A fitted model's guesses for real and hypothetical materials (not simulated directly)

[ML-r²SCAN+rVV10] V(110)/pseudobrookite-type Ta₃N₅(110) (remark: this method failed a lab check): ideal work of separation (W_sep) = 3.44 J m⁻²
[ML-r²SCAN+rVV10] Ce(111)/VSi-terminated A15-type V₃Si(001) (remark: this method failed a lab check): ideal work of separation (W_sep) = 3.31 J m⁻²
[ML-r²SCAN+rVV10] Sb(0001)/matlockite-type LaOCl(001) (remark: this method failed a lab check): ideal work of separation (W_sep) = 0.23 J m⁻²
[ML-r²SCAN+rVV10] Ag(001)/scheelite-type CaMoO₄(112) (remark: this method failed a lab check): ideal work of separation (W_sep) = 0.58 J m⁻²
[ML-r²SCAN+rVV10] Ru(0001)/molybdenum disilicide-type WSi₂(110) (remark: this method failed a lab check): ideal work of separation (W_sep) = 5.19 J m⁻²
[ML-r²SCAN+rVV10] Ta(110) on LaAlO3(10−10) (rhombohedral perovskite structure) (remark: this method failed a lab check): ideal work of separation (W_sep) = 1.84 J m⁻²
[ML-r²SCAN+rVV10] Cd(0001) on Y2SiO5(001) (X2 oxyorthosilicate structure) (remark: this method failed a lab check): ideal work of separation (W_sep) = 0.68 J m⁻²
[ML-r²SCAN+rVV10] Co(0001)/cubic perovskite-type SrMoO₃(110) (remark: this method failed a lab check): ideal work of separation (W_sep) = 2.08 J m⁻²
[ML-r²SCAN+rVV10] Al(001)/Co2Si-type Ni₂Si(210) (remark: this method failed a lab check): ideal work of separation (W_sep) = 3.05 J m⁻²
[ML-r²SCAN+rVV10] TiAl(101)/Ta-terminated 211 MAX-type Ta₂AlC(0001) (remark: this method failed a lab check): ideal work of separation (W_sep) = 4.52 J m⁻²
[ML-r²SCAN+rVV10] Al₃Sc(111)/molybdenum disilicide-type MoSi₂(001) (remark: this method failed a lab check): ideal work of separation (W_sep) = 2.72 J m⁻²
[ML-r²SCAN+rVV10] Fe(110)/TiSi₂(001) (C49 type) (remark: this method failed a lab check): ideal work of separation (W_sep) = 4.04 J m⁻²
[ML-r²SCAN+rVV10] Ti(0001)/rock salt-type SrO(110) (remark: this method failed a lab check): ideal work of separation (W_sep) = 2.28 J m⁻²
[ML-r²SCAN+rVV10] Tl(0001) on N-ended Ta2N(11−21) (ε-Fe2N structure) (remark: this method failed a lab check): ideal work of separation (W_sep) = 1.00 J m⁻²
[ML-r²SCAN+rVV10] Cu(001)/rock salt-type NaF(110) (remark: this method failed a lab check): ideal work of separation (W_sep) = 0.57 J m⁻²
[ML-r²SCAN+rVV10] Ru(0001)/bixbyite-type Y₂O₃(110) (remark: this method failed a lab check): ideal work of separation (W_sep) = 1.46 J m⁻²
[ML-r²SCAN+rVV10] Ag(111) on Y2O3(110) (bixbyite structure) (remark: this method failed a lab check): ideal work of separation (W_sep) = 0.88 J m⁻²
[ML-r²SCAN+rVV10] Bi(0001)/SiO₂(001) (α-cristobalite type) (remark: this method failed a lab check): ideal work of separation (W_sep) = 0.75 J m⁻²
[ML-r²SCAN+rVV10] Ca(111)/rhombohedral perovskite-type LaAlO₃(101̄4) (remark: this method failed a lab check): ideal work of separation (W_sep) = 1.27 J m⁻²
[ML-r²SCAN+rVV10] TiAl(101)/sinoite-type Si₂N₂O(010) (remark: this method failed a lab check): ideal work of separation (W_sep) = 2.62 J m⁻²
[ML-r²SCAN+rVV10] Al3Sc(111) on TiAl-ended Ti3AlC(001) (antiperovskite structure) (remark: this method failed a lab check): ideal work of separation (W_sep) = 2.47 J m⁻²
[ML-r²SCAN+rVV10] Y(0001)/scheelite-type PbWO₄(101) (remark: this method failed a lab check): ideal work of separation (W_sep) = 2.36 J m⁻²
[ML-r²SCAN+rVV10] Al₃Sc(111)/fluorite-type PbF₂(110) (remark: this method failed a lab check): ideal work of separation (W_sep) = 0.92 J m⁻²
[ML-r²SCAN+rVV10] Mo(110) on BaO-ended BaZrO3(001) (cubic perovskite structure) (remark: this method failed a lab check): ideal work of separation (W_sep) = 0.93 J m⁻²